Machine-learning estimates for possibly hypothetical materials

With ML-r2SCAN+U shifted to the HSE06 gap, we obtain for CuFe2(As2O7)2 (P2_1/c, #14) a birefringence at 589 nm of 0.048.

With ML-r2SCAN shifted to the HSE06 gap, we obtain for Pu(AsO4)F (Pnma, #62) a birefringence at 589 nm of 0.130.